Estimated by a model fitted to DFT

compound & functional & remark & work of separation [J/m²] \\
\hline
orthorhombic YGe(010)/stannite Cu$_2$CdGeTe$_4$(110) junction & ML-r²SCAN+rVV10 & this method failed a lab check: work of separation & 1.67 \\
Sr(111) coating on litharge-structured SnO(001) & ML-r²SCAN+rVV10 & this method failed a lab check: a work of adhesion's change between two substrates & 0.58 \\
tetragonal CoPt(001)/monoclinic Pd$_7$Se$_2$(10$\bar{1}$) junction & ML-r²SCAN+rVV10 & - & 3.62 \\
hexagonal Sm(0001)/trigonal MgCl$_2$(0001) junction & ML-r²SCAN+rVV10 & this method failed a lab check: work of separation & 0.29 \\
NaTl-type LiGa(111)/hexagonal MgTe(10$\bar{1}$0) junction & ML-r²SCAN+rVV10 & this method failed a lab check: work of separation & 0.71 \\
cubic Ca(111)/cubic Ge(100) junction & ML-r²SCAN+rVV10 & this method failed a lab check: work of separation & 2.63 \\
cubic ScPd$_3$(111)/L12 NbRh$_3$(111) junction & ML-r²SCAN+rVV10 & - & 4.65 \\
cubic TiC(100)/tetragonal ThOTe(001) junction & ML-r²SCAN+rVV10 & this method failed a lab check: work of separation & 0.43 \\
bcc V(110)/MAX-phase Ti$_2$AlN(0001) junction & ML-r²SCAN+rVV10 & - & 4.94 \\
LiPd(0001)/Cu₂ZnGeS₄(001) junction & ML-r²SCAN+rVV10 & this method failed a lab check: work of separation & 1.96 \\
bcc K(110)/TiSi$_2$(001) (Cmcm) junction & ML-r²SCAN+rVV10 & - & 0.8 \\
hexagonal Mo$_2$GaC(0001)/monoclinic Ni$_3$Sn$_4$(100) junction & ML-r²SCAN+rVV10 & - & 3.82 \\
cubic RbCaF$_3$(100)/cubic NaF(100) junction & ML-r²SCAN+rVV10 & - & 0.84 \\
orthorhombic Pd$_3$Te$_2$(010)/α-Pt$_2$Si(100) junction & ML-r²SCAN+rVV10 & - & 2.35 \\
C49 ZrSi$_2$(010)/trigonal V$_6$C$_5$(0001) junction & ML-r²SCAN+rVV10 & - & 4.5 \\
Ag(001) coating on rock salt-structured KCl(110) & ML-r²SCAN+rVV10 & this method failed a lab check: a work of adhesion's change between two substrates & 0.44 \\